{"compound": "Hf2MnP3", "space_group": "P-4m2", "method": "ML-r2SCAN", "formation energy E_f calculated with spin–orbit coupling (SOC) [eV/atom]": -1.00}
{"compound": "Pd2TiSe4", "space_group": "R3", "method": "ML-r2SCAN", "cohesive energy (E_coh) [eV/atom]": 3.98}
{"compound": "Mn3SeO8", "space_group": "P1", "method": "ML-r2SCAN+U", "d ln M/d ln V": 0.27}
{"compound": "Hf4As6N12S", "space_group": "Pm", "method": "ML-r2SCAN", "largest frequency gap in the phonon band structure [1/cm]": 64}
{"compound": "C10H8Cl2Br2OB", "space_group": "C2", "method": "ML-r2SCAN+rVV10", "VB1–VB2 splitting [eV]": 0.112}
{"compound": "HfCo4", "space_group": "C2/m", "method": "ML-r2SCAN", "Drude plasma energy (maximum over directions) [eV]": 3.86}
{"compound": "Ba3MgTl", "space_group": "Cmcm", "system": "neutral Mg monovacancy", "method": "ML-r2SCAN", "change in net magnetic moment per vacancy [μ_B]": 0.004}
{"compound": "PdGe", "space_group": "Pm-3m", "method": "ML-r2SCAN", "E [GPa]": 44.3}
{"compound": "V5Fe5CuPd", "space_group": "P4/mmm", "method": "ML-r2SCAN", "σ_abs/V for a small spherical nanoparticle in water at λ = 400–700 nm [μm²/μm³]": 11.2}
{"compound": "Ga2LaTe4", "space_group": "P-3m1", "method": "ML-r2SCAN+rVV10", "minimum unscreened plasma energy over polarizations [eV]": 0.80}
{"compound": "ZrP2", "space_group": "Pnma", "system": "neutral P monovacancy, P-rich conditions", "method": "ML-r2SCAN+U", "change in total magnetic moment [μ_B]": 0.00}
{"compound": "Ba3CaGa5Ru7", "space_group": "Immm", "method": "ML-r2SCAN", "ε2 at 1.25 eV excluding the intraband (Drude) term": 26.5}